# Approximate values from a learned model

ML-r2SCAN+U shifted to the HSE06 gap predicts that Mn2FeV3(PO4)6 [P1] has a n(589 nm) of 1.9.

ML-r2SCAN shifted to the HSE06 gap predicts that CdIn2F6 [C2/c] has a n(589 nm) of 1.8.

ML-r2SCAN+rVV10 shifted to the HSE06 gap gives Ga2GeSe6 [No. 15] a n(589 nm) of 2.9.

ML-r2SCAN+U shifted to the HSE06 gap gives AlCa3O6Rh [No. 167] a n(589 nm) of 2.0.

ML-r2SCAN shifted to the HSE06 gap gives Li2NiS4U [No. 121] a n(589 nm) of 3.2.

ML-r2SCAN+rVV10 shifted to the HSE06 gap predicts that CeCsSe3Sn [No. 11] has a n(589 nm) of 2.6.

ML-r2SCAN shifted to the HSE06 gap gives Ho2O4Zn [No. 62] a n(589 nm) of 1.9.

ML-r2SCAN+rVV10 shifted to the HSE06 gap predicts that C5H8AgBrCl2 [No. 12] has a n(589 nm) of 1.8.

ML-r2SCAN+rVV10 shifted to the HSE06 gap predicts that In2Po4Zn [No. 121] has a n(589 nm) of 4.0.

ML-r2SCAN shifted to the HSE06 gap gives SrYAgTe3 [P21/m] a n(589 nm) of 3.2.

ML-r2SCAN shifted to the HSE06 gap predicts that Ba2O6SrW [No. 14] has a n(589 nm) of 2.1.

ML-r2SCAN+rVV10 shifted to the HSE06 gap predicts that Rb2S3 [Cmc21] has a n(589 nm) of 2.1.

ML-r2SCAN+U shifted to the HSE06 gap predicts that FeLiO6Si2 pyroxene [No. 15] has a n(589 nm) of 1.8.

ML-r2SCAN+rVV10 shifted to the HSE06 gap predicts that C10H21Cl2N3OPt [No. 2] has a n(589 nm) of 1.7.

ML-r2SCAN shifted to the HSE06 gap gives Ba4C4F2MgN8 [No. 14] a n(589 nm) of 1.9.

ML-r2SCAN shifted to the HSE06 gap predicts that strontium trisulfide (SrS3) [No. 113] has a n(589 nm) of 2.6.

ML-r2SCAN+rVV10 shifted to the HSE06 gap gives Ca2(OH)3F [P21/m] a n(589 nm) of 1.6.

ML-r2SCAN+U shifted to the HSE06 gap predicts that Mn3O12RaSr3Ti [No. 28] has a n(589 nm) of 2.7.

an ML model of an independent-particle absorption spectrum (r2SCAN+rVV10, shifted to HSE06's gap) gives Ca5Al2S6 [Pbam] a n(589 nm) of 2.5.

ML-r2SCAN shifted to the HSE06 gap predicts that Ba2O6ScTa [No. 225] has a n(589 nm) of 2.1.

ML-r2SCAN shifted to the HSE06 gap predicts that F3H2K3OTi [No. 166] has a n(589 nm) of 1.6.

ML-r2SCAN+rVV10 shifted to the HSE06 gap predicts that PbPaCl6 [R-3] has a n(589 nm) of 1.9.

ML-r2SCAN+rVV10 shifted to the HSE06 gap gives In7P8Y [No. 148] a n(589 nm) of 3.7.

ML-r2SCAN+rVV10 shifted to the HSE06 gap predicts that Cl5Cs2FIr [No. 107] has a n(589 nm) of 1.9.

ML-r2SCAN+U shifted to the HSE06 gap gives Cl6InRb2V [No. 12] a n(589 nm) of 1.9.

ML-r2SCAN+rVV10 shifted to the HSE06 gap gives C10H18As4O4S3 [P-1] a n(589 nm) of 1.9.

ML-r2SCAN+rVV10 shifted to the HSE06 gap predicts that Cs3AlBi2 [Ibam] has a n(589 nm) of 3.2.

ML-r2SCAN+U shifted to the HSE06 gap gives SrMg30CaO32 [P4/mmm] a n(589 nm) of 1.7.

ML-r2SCAN shifted to the HSE06 gap predicts that Tl3Mg2CdF9 [P-3m1] has a n(589 nm) of 1.8.

ML-r2SCAN shifted to the HSE06 gap predicts that Li2O12Te4W [No. 25] has a n(589 nm) of 2.2.

ML-r2SCAN+rVV10 shifted to the HSE06 gap gives Br10IrY6 [No. 2] a n(589 nm) of 2.2.

ML-r2SCAN shifted to the HSE06 gap gives N4PuSr2Ti [No. 10] a n(589 nm) of 3.3.